Estimates, from a fitted model

Columns: ML-estimated elastic modulus E [GPa]; ML-estimated formation enthalpy [eV/atom]; ML-estimated bulk modulus B [gigapascals]
AuGeMo, 170 -0.02 179
Ni4HfC4N, 220 -0.06 209
Mg0.994Ga0.006O, 310 -3.1 163
Y2Ge4P6C, 100 -0.49 60
CeCo3S4, 130 -1.0 95
HfBr2, 53 -1.4 34.1
GaI5, 14 -0.40 9.2
cubic ZnTiNi2Ge2 (F-43m, no. 216), 180 -0.48 143
Ti3Fe0.33Cl0.77C1.8, 250 -1.1 176
Ti0.85W0.15C, 490 -0.9 261
Ti4NbH4N, 210 -0.73 165
NdAl0.85Si1.15, 140 -0.72 86
CaLi2Mg2Ge2, 80 -0.48 46.8
MgH4Br2O8, 49 -0.77 30.0
Ta0.198Nb0.022Ti0.54V0.24C, 480 -0.8 267
Ho0.0133Er0.6537Yb0.667Lu0.667Si2O7, 190 -3.5 154